| Formula | Symmetry | Case | Method | Remark | Transition level ε(+1/0) measured from the VBM [eV] |
|---|---|---|---|---|---|
| Y2Ta3BiO12 | Cmmm | O vacancy | ML-HSE06 | further charges may be stable | 3.45 |
| monoclinic AlLiSiTe4 | Pm, #6 | Ni_Li | ML-r2SCAN with HSE06 band edges | further charges may be stable | 0.58 |
| tetragonal Ga5PSb4 | I-4, #82 | V_P | ML-HSE06 | further charges may be stable | 0.35 |
| GaS2 | Pnma | Cl on S's site | ML-r2SCAN with HSE06 band edges | further charges may be stable | 1.33 |
| α-pentalithium aluminate | - | Cr_Li | ML-HSE06 | further charges may be stable | 4.68 |
| triclinic Ca5HfO15Ti4 | P-1, #2 | Nb_Ti | ML-HSE06 | further charges may be stable | 3.92 |
| orthorhombic Al4InN5 | Cmc21, #36 | V_N | ML-HSE06 | further charges may be stable | 3.66 |
| AgCuZnSiTe4 | I-4 | Al on Zn's site | ML-r2SCAN+rVV10 with HSE06 band edges | further charges may be stable | 0.95 |
| tetragonal CuGaS2 (copper gallium sulfide) | P-4m2, #115 | S_Cu | ML-r2SCAN+rVV10 with HSE06 band edges | further charges may be stable | 0.37 |
| Ta2Ni3Te8 | Pbam | Ta vacancy | ML-r2SCAN with HSE06 band edges | further charges may be stable | 0.31 |
| monoclinic O4SnTi | Cm, #8 | H_i | ML-HSE06 | further charges may be stable | 3.16 |
| monoclinic Ba2CuP3Zn2 | Cc, #9 | Mg_Cu | ML-HSE06 | further charges may be stable | 0.71 |
| triclinic H7InMg2Ru | P1, #1 | In_i | ML-r2SCAN with HSE06 band edges | further charges may be stable | 2.28 |
| orthorhombic Ga5NaS8 | Cmc21, #36 | V_Na | ML-r2SCAN+rVV10 with HSE06 band edges | further charges may be stable | 0.33 |
| BaGaSnH | P3m1 | La on Ba's site | ML-r2SCAN with HSE06 band edges | further charges may be stable | 0.81 |
| triclinic Ca3Cs5K15P16SrTa4 | P-1, #2 | Ca_Ta | ML-r2SCAN+rVV10 with HSE06 band edges | further charges may be stable | 0.49 |
| orthorhombic CuTiO3 (copper titanate) | Imm2, #44 | V_O | ML-DD-RSH-CAM | further charges may be stable | 3.34 |
| K3Ag3As2 | R-3m | neodymium at the silver position | ML-HSE06 | further charges may be stable; 4f levels left out | 1.16 |
| double perovskite La2MgO6Pt | - | As_O | ML-HSE06 | further charges may be stable | 1.55 |
| stannite-type CoCu2S4Si | - | Co_Cu | ML-HSE06 | further charges may be stable | 1.06 |
| Sr4Cu2O7 | P21/c | N on O's site | ML-r2SCAN with HSE06 band edges | further charges may be stable | 1.23 |
| orthorhombic Ca4Lu6O25Sc4Zr3 | Pnma, #62 | Al_Zr | ML-HSE06 | further charges may be stable | 0.74 |
| monoclinic O4PoPt | C2/m, #12 | Po_i | ML-r2SCAN+rVV10 with HSE06 band edges | further charges may be stable | 1.72 |
| monoclinic LaBO3 (lanthanum borate) | P21/m, #11 | N_O | ML-HSE06 | further charges may be stable | 1.27 |